Neural-network predictions for real and hypothetical materials (not simulated directly):

Calculations on ordered KI0.8Cl0.2 in I4, no. 79 with ML-r2SCAN+rVV10 yield a m*_DOS,h of 4 m_e. Calculations on the InxAl1−xAs (x = 0.4375)–In0.4375Ga0.5625As0.3125P0.6875 heterointerface (substrate: GaAs(001)) with ML-HSE06 + SOC yield a predicted energy gap of In0.4375Ga0.5625As0.3125P0.6875 of 1.6 eV. Calculations on AgAsHfS4 in Imma, no. 74 with ML-DFT (r2SCAN) yield a minimum lattice thermal conductivity κ_min of 0.61 W/m-K. With ML-DFT (r2SCAN), we obtain for Sc2AuIn in P4/mmm, no. 123 a C66 of 53 GPa. With ML-r2SCAN + SOC, we obtain for Na2Li2PdCl6 in C2/m, no. 12 a conduction-band spin splitting of 0 meV. Calculations on Ca5SrO6 in C2/m, no. 12 (calculated at 300 K) with ML-r2SCAN+rVV10 yield a lattice contribution to the thermal diffusivity of 3.7 mm²/s. Calculations on CH3RbN2O in Pbca with ML-r2SCAN+rVV10 shifted to the HSE06 gap yield a 589 nm birefringence of 0.08. With ML-r2SCAN + SOC, we obtain for Ca3CuH5I2 in I-42m a r2SCAN gap with SOC of 2.6 eV. Calculations on CeLaSe3 in Pnma, no. 62 with ML-r2SCAN shifted to the HSE06 gap yield a zero-frequency electronic birefringence Δn(0) of 0.06. Calculations on Ba8PdAs2 in C2/m, no. 12 with ML-r2SCAN+rVV10 yield an elastic modulus of 16 GPa. With ML-r2SCAN+rVV10 with HSE06 band edges, we obtain for anti-bixbyite Mg3P2(110) on a rhombohedral Bi2GeTe4(0001) substrate a conduction band offset of Mg3P2 with respect to Bi2GeTe4 of 1.6 eV. Calculations on Mo2O in P4_2/mnm, no. 136 with ML-DFT (r2SCAN) yield a saturation magnetic polarisation J_s of 0.02 T. Calculations on Sr2TaS2 in P63/mmc with ML-r2SCAN+rVV10 yield a largest principal plasma frequency of 2.9 eV. With ML-r2SCAN+U, we obtain for CsTlF4 in P2/c, no. 13 (calculated at 300 K) a cutoff frequency for 90% of the phonon heat transport of 220 cm^-1. Calculations on HfZn2Ga4 in I4/mmm with ML-DFT (r2SCAN) yield a real part of the dielectric constant at a wavelength of 633 nm of -1. Calculations on amorphous Y13.1In11.5Zn10.7Te5.7O59 with ML-r2SCAN+rVV10 (remark: a learned potential made the glass) yield a mean cationic coordination number ⟨CN⟩ of 5.3.